Estimates for ideal, clean interfaces

Compound & Functional & Work of separation [J/m²] \\
\hline
monoclinic TaTe₂ (20-1) on a rhombohedral Y₂C (0001) substrate & surrogate r2SCAN+rVV10 & 2.41 \\
hexagonal BeO (0001)B on a cubic InSb (111)A substrate & surrogate r2SCAN+rVV10 & 0.74 \\
cubic Ac (111) on a cubic NdCd (100) substrate & surrogate r2SCAN+rVV10 & 1.74 \\
I4/mmm SrGa4(112) on I-4 Ni3P(100) & surrogate r2SCAN+rVV10 & 2.49 \\